Crystal & Space group & Method & Result \\
\hline
chromium nickel boride (Cr3NiB3) & Cmcm & ML-r²SCAN, quasi-harmonic to first order & mean linear thermal expansion at 300 K by r2SCAN 7.8 10⁻⁶/K \\
zirconium cobalt boride (ZrCo2B2) & P2_1/m & ML-r²SCAN, quasi-harmonic to first order & mean linear thermal expansion at 300 K by r2SCAN 7.2 10⁻⁶/K \\
cobalt germanide (Co19Ge12) & C2 & ML-r²SCAN, quasi-harmonic to first order & mean linear thermal expansion at 300 K by r2SCAN 12.8 10⁻⁶/K \\
SrLu2O4 & Pnma & ML-r2SCAN & mean linear thermal expansion at 300 K 9.5 ppm/K \\
gadolinium molybdenum oxide (Gd6MoO12) & R-3 & ML-r²SCAN, quasi-harmonic to first order & mean linear thermal expansion at 300 K by r2SCAN 8.9 10⁻⁶/K \\
Al7Si2P7 & R3m & ML-r2SCAN & mean linear thermal expansion at 300 K 3.6 ppm/K \\
Li2MgCl2F2 & C2/c & ML-r²SCAN, quasi-harmonic to first order & mean linear thermal expansion at 300 K by r2SCAN 29.6 10⁻⁶/K \\
Hf3Mn3C & Fd-3m & ML-r2SCAN & mean linear thermal expansion at 300 K 8.6 ppm/K \\
niobium arsenide (NbAs) & I4_1md & ML-r2SCAN & mean linear thermal expansion at 300 K 6.4 ppm/K \\
LaZnIr intermetallic & P-62m & ML-r2SCAN & mean linear thermal expansion at 300 K 12.2 ppm/K \\
BaCaPdAu & R3m & ML-r²SCAN, quasi-harmonic to first order & mean linear thermal expansion at 300 K by r2SCAN 16.1 10⁻⁶/K \\
tungsten oxide (WO) & P-62m & ML-r2SCAN & mean linear thermal expansion at 300 K 4.0 ppm/K \\